Approximate values from a learned model for real and hypothetical materials (not calculations)

Q: What does ML-r²SCAN with HSE06 band edges give for RhGa on top of InAs (001) (remark: this method failed a lab check)?
A: The electron barrier is -0.33 eV.

Q: What does ML-r²SCAN give for RhMoCuHf [P4mm]?
A: The plasma frequency is 4.05 eV.

Task: estimate the ML-r²SCAN+rVV10 result for Lu₂La₃Sb₃S₃ [Fm3̄m].
Answer: hole mass 0.38 m_e

Q: What does ML-HSE give for Zr₂CaBaO₆ [Cmmm]?
A: The electronic permittivity is 4.10.

Q: What does ML-HSE give for VCa₂N₃ (0 1 0) [C2/c] (from the bulk band edges)?
A: The ionization potential is 3.06 eV.

Task: estimate the ML-r²SCAN+rVV10 result for LaSb3Se6 [P21/m].
Answer: hole mass 1.04 m_e

Task: estimate the ML-r²SCAN result for a dilute Sc solute in Al [P63/mmc].
Answer: heat of solution from its element -1.16 eV

Q: What does ML-r²SCAN with HSE06 band edges give for O substituting for As (OAs) in Hg₂Ge₂AsP₃ [C2] (remark: further charges may be stable)?
A: The transition level above valence band (+1/0) is 0.45 eV.

Task: estimate the ML-r²SCAN result for Nb₃Au₂ on top of Ge (001).
Answer: interface energy 0.55 J/m²

Q: What does ML-r²SCAN give for AuCuCa₂As₂ [P6̄m2]?
A: The formation energy is -0.95 eV/atom.

Task: estimate the ML-r²SCAN+rVV10 with HSE06 band edges result for Fm-3m NaBr(100) on P21/m HfSe3(001).
Answer: valence offset (film less substrate) -1.16 eV

Q: What does ML-r²SCAN+rVV10 give for Hf–Y–La–Al–O glass (18.2 at.% Hf, 7.3 at.% Y, 6.9 at.% La, 4 at.% Al and 63.6 at.% O) (remark: a learned potential made the glass)?
A: The density is 7.39 g/cm³.